Machine-learning estimates, not calculations

compound  space group  case  theory  remark  result
monoclinic hafnium oxide  P21/c, No. 14  Nb on the Hf site adjacent to As on the Hf site  ML-predicted HSE06 hybrid DFT  -  complex binding energy (> 0 is attractive) for E_F at midgap 0.07 eV
4H-silicon carbide  P63mc, No. 186  Fe interstitial adjacent to S on the C site  ML-estimated HSE06 hybrid DFT  shallow levels aren't counted  E_CBM - E(+/0) 0.58 eV